Machine-learning estimates, not calculations

Formula & System & Theory & Remark & Charge-state transition level (+2/+1) referenced to the VBM [eV] \\
\hline
sapphire (alumina) & missing O atom complexed with a Cu interstitial defect (v$_\text{O}$–Cu$_\text{i}$) & ML-HSE06 & shallow levels aren't counted & 3.01 \\